Estimates, from a fitted model

# ML-estimated c-axis length [Å]; ML-estimated Young's modulus [gigapascals]; ML-estimated volume per atom [Å³]
Sr3BiLaO6 (space group #167), 14.35 113 17.01
InTe0.2Sb0.8 (space group #194), 14.49 55 30.1
Tc0.91W0.09 (space group P63/mmc), 4.180 333 14.45
BaPd2Ge2 (space group #139), 10.38 78 21.5
LaCo0.86Mo0.14O3 (space group #167), 17.61 160 11.81
Fe0.93Co0.07Se (space group #129), 6.49 50.1 19.20
V1.88Ti0.12O3 (space group R-3c), 14.81 212 9.96
Sr0.04Ca0.36La1.25Ba1.35Cu3O7.1 (space group #123), 11.99 161 13.23